Estimated by a model fitted to DFT

estimated r2SCAN+rVV10 gives a Rh(111)/Al₂O₃(100) (β-gallia type) stack (remark: this method failed a lab check: a work of adhesion's change between two substrates) a W_sep of 0.8 J/m2.

estimated r2SCAN+rVV10 gives Cmc2₁ Ge₂ON₂(110) covered by Pnma NaMgF₃(101) a W_sep of 1.3 J/m2.

estimated r2SCAN+rVV10 gives I4₁/amd TiO₂(112) covered by P4/nmm PrSF(001) a W_sep of 1.1 J/m2.

estimated r2SCAN+rVV10 gives Fd3̄m C(111) covered by Pmc2₁ AlGaN₂(010) [wurtzite (10-10)] a W_sep of 3.7 J/m2.

estimated r2SCAN+rVV10 predicts that Im-3m Li(110) on P6/mmm LaZn5(11-21) has a W_sep of 1.6 J/m2.

estimated r2SCAN+rVV10 gives P6/mmm HfB2(10-11) on P213 CoSi(110) a W_sep of 3.2 J/m2.

estimated r2SCAN+rVV10 predicts that R-3c GaBO3(10-14) on R-3m RbLuSe2(10-14) has a W_sep of 0.6 J/m2.

estimated r2SCAN+rVV10 gives Fm3̄m Co₂FeGa(100) covered by I4₁/amd Sn(101) a W_sep of 2.9 J/m2.

estimated r2SCAN+rVV10 predicts that Cmcm ScSi(010) covered by I4₁/amd Sn(110) has a W_sep of 1.6 J/m2.

estimated r2SCAN+rVV10 predicts that Pm3̄m VIr₃(100) covered by I4₁/amd MoB(001) has a W_sep of 6.2 J/m2.

estimated r2SCAN+rVV10 predicts that Fm3̄m NaF(100) covered by Pnma IrSi(101) (remark: this method failed a lab check: work of separation) has a W_sep of 0.5 J/m2.

estimated r2SCAN+rVV10 predicts that Ibam Ti₆Ge₅(110) covered by Pnma TiSi(210) has a W_sep of 3 J/m2.

estimated r2SCAN+rVV10 predicts that Pm-3m ScPd3(111) on P-3m1 Ba5Nb4O15(0001) (remark: this method failed a lab check: work of separation) has a W_sep of 1.3 J/m2.

estimated r2SCAN+rVV10 predicts that P6₃/mmc Ru(0001) covered by P4/mbm YB₄(001) has a W_sep of 3.3 J/m2.

estimated r2SCAN+rVV10 predicts that F-43m ScNiSb(110) on P63/mmc BaAgP(10-10) has a W_sep of 1.2 J/m2.

estimated r2SCAN+rVV10 predicts that a Sb(0001)/molybdenum disilicide-type MoSi₂(001) stack (remark: this method has passed no lab check, and failed one on pairs that react) has a W_sep of 1 J/m2.